Machine-learning estimates, not calculations

Task: estimate the ML-predicted hybrid DFT (HSE06) result for Ti_Hf–W_Hf in HfO2 (space group Pca21) (remark: shallow levels aren't counted).
Answer: charge-state transition level (2+/3+) referenced to the VBM 0.25 eV

Q: What does estimated hybrid DFT (HSE06) give for K on Si's site next to Ta on Si's site in 4H-SiC (space group P63mc)?
A: The pairing energy for K_Si^{-} + Ta_Si^{+} ⇌ (K_Si–Ta_Si)^{0} (> 0 is attractive) is 1.04 eV.

Task: estimate the estimated hybrid DFT (HSE06) result for In_Al–Zr_Al in α-Al2O3.
Answer: pairing energy for Fermi level in the middle of the gap (> 0 is attractive) 0.09 eV